{"formula": "CaHfTiMnO6", "sg": "P21/c", "xc": "ML-r²SCAN+U+rVV10", "heat of formation [eV per atom]": -3.29}
{"formula": "NaAg₃HfSe₄", "sg": "No. 215", "case": "(111) facet", "xc": "ML-r2SCAN meta-GGA", "specific surface energy [J/m^2]": 0.35}
{"formula": "CsSb₃O₅", "sg": "No. 62", "xc": "ML-r2SCAN meta-GGA", "bulk modulus B_0 [GPa]": 19.3}
{"formula": "Ba₂MgZnN", "sg": "No. 123", "xc": "ML-r2SCAN meta-GGA", "heat of formation [eV per atom]": -0.35}
{"formula": "NaLaCu2O4", "sg": "I4/mmm", "xc": "ML-HSE06 hybrid DFT", "estimated E_gap [eV]": 2.11}
{"formula": "C₅LiN₇", "sg": "No. 14", "xc": "ML-r²SCAN+rVV10", "electron effective mass m* [mₑ]": 5.1}
{"formula": "CaGa2As2O7", "sg": "R32", "xc": "ML-HSE06 hybrid DFT", "high-frequency dielectric constant ε_∞": 3.01}
{"formula": "CsGe3As3", "sg": "Pnma", "xc": "ML-HSE06 hybrid DFT", "heat of formation [eV per atom]": -0.24}
{"formula": "glassy Ba–Te–Se (15 at.% Ba, 24 at.% Te and 61 at.% Se)", "xc": "ML-r²SCAN+rVV10", "remark": "a learned potential made the glass", "density ρ [g/cm3]": 5.04}
{"formula": "monolayer GeS on ZrSiS", "xc": "ML-r²SCAN+rVV10", "unrelaxed W_sep [J/m^2]": 0.32}
{"formula": "KTl₂AlF₆", "sg": "No. 225", "xc": "ML-HSE06 hybrid DFT", "estimated E_gap [eV]": 5.83}
{"formula": "TiZnGa₂Co₂O₉", "sg": "No. 2", "xc": "ML-HSE06 hybrid DFT", "estimated E_gap [eV]": 3.54}
{"formula": "CaMgPd₃O₈", "sg": "No. 11", "case": "(100) facet, from the bulk band edges", "xc": "ML-HSE06 hybrid DFT", "VBM depth below vacuum [eV]": 5.60}
{"formula": "melt-quenched amorphous Fe–Co–Si–B (59 at.% Fe, 9 at.% Co, 26 at.% Si and 6 at.% B)", "xc": "ML-r2SCAN meta-GGA", "remark": "a learned potential made the glass", "formation energy per atom [eV per atom]": -0.09}
{"formula": "Hf₂InGa₃", "sg": "No. 57", "case": "(120) facet", "xc": "ML-r2SCAN meta-GGA", "specific surface energy [J/m^2]": 1.27}
{"formula": "MnCo₂Al₅", "sg": "No. 123", "case": "(110) facet", "xc": "ML-r2SCAN meta-GGA", "WF [eV]": 4.62}